Surrogate-model predictions

## BaNbO3(110) [Pm-3m] on top of NbN(10-10) [P-6m2]
estimated r²SCAN+rVV10 results
work of separation: 1.17 J/m²

## SrNbO3(010) [Pnma] on top of FePt(001) [P4/mmm]
estimated r²SCAN+rVV10 results
work of separation: 3.03 J/m²

## IrO2(110) [P4_2/mnm] on top of ZrS(001) [P4/nmm]
estimated r²SCAN+rVV10 results
work of separation: 2.82 J/m²

## P-3m1 Sb2Te(0001) on Pmmn TaNi3(001)
estimated r²SCAN+rVV10 results
work of separation: 2.38 J/m²

## VIr3(111) [Pm-3m] on top of ZrMo2(111) [Fd-3m]
estimated r²SCAN+rVV10 results
work of separation: 5.93 J/m²

## TiO(20-1) [C2/m] on top of TaN(11-20) [P-62m]
estimated r²SCAN+rVV10 results
work of separation: 4.07 J/m²

## Cccm SrGa2Te4(110) on Pnnm RuSb2(010)
estimated r²SCAN+rVV10 results
work of separation: 0.86 J/m²

## KN3(001) [I4/mcm] on top of InAs(100) [F-43m]
estimated r²SCAN+rVV10 results
work of separation: 0.45 J/m²

## CaMoO4(001) [I4_1/a] on top of KPrO2(10-14) [R-3m]
estimated r²SCAN+rVV10 results
work of separation: 0.85 J/m²

## CdSnAs2(100) [I-42d] on top of BaNb2O6(001) [C222_1]
estimated r²SCAN+rVV10 results
work of separation: 0.41 J/m²

## Nb5N6(0001) [P6_3/mcm] on top of Mg4Nb2O9(0001) [P-3c1]
estimated r²SCAN+rVV10 results
remark: this method failed a lab check: work of separation
work of separation: 3.7 J/m²

## Ama2 Sr2SnS4(100) on Fm-3m SrF2(110)
estimated r²SCAN+rVV10 results
work of separation: 0.63 J/m²

## ErMg(100) [Pm-3m] on top of BiI3(0001) [R-3]
estimated r²SCAN+rVV10 results
remark: this method failed a lab check: work of separation
work of separation: 1.91 J/m²

## In(001) [I4/mmm] on top of NiSi(001) [Pnma]
estimated r²SCAN+rVV10 results
work of separation: 1.87 J/m²

## Ag(111) [Fm-3m] on top of InSe(0001) [P6_3/mmc]
estimated r²SCAN+rVV10 results
remark: this method failed a lab check: work of separation
work of separation: 0.59 J/m²

## ZrTe3(001) [P2_1/m] on top of Li3TaO4(001) [C2/c]
estimated r²SCAN+rVV10 results
remark: this method failed a lab check: work of separation
work of separation: 0.32 J/m²